Estimates for ideal, clean interfaces

[surrogate r2SCAN+rVV10] cubic ScB₁₂(110) on monoclinic Ta₆S(100): ideal work of separation (W_sep) = 4.98 J m⁻²
[surrogate r2SCAN+rVV10] hexagonal AuSn(0001) on cubic LaAlO₃(110) (remark: this method failed a lab check: work of separation): ideal work of separation (W_sep) = 0.87 J m⁻²
[surrogate r2SCAN+rVV10] rhombohedral RbLaS₂(10-14) on cubic SiC₂N₄(110): ideal work of separation (W_sep) = 0.43 J m⁻²
[surrogate r2SCAN+rVV10] P63/mmc Ti2AlN(0001) on Pnma SrCO3(101) (remark: this method failed a lab check: work of separation): ideal work of separation (W_sep) = 1.13 J m⁻²